Calculated results with some random noise added

When interstitial O next to interstitial O in monoclinic HfO2 is calculated with approximate HSE06 (remark: O_i–O_i(0) is lower with its parts further apart), the binding energy of the complex formed via O_i(0) + O_i(0) → O_i–O_i(0) is -0.12 eV. We ran approximate HSE06 on the Ca_Al-S_N complex in w-AlN and found that its binding energy for all-neutral constituents is 4.96 eV. We ran approximate HSE06 on a complex of aluminum substituting for gallium and a phosphorus atom occupying a nitrogen site in wurtzite GaN and found that its binding energy (attraction positive) for Al_Ga(0) + P_N(+1) → Al_Ga–P_N(+1) is -0.11 eV.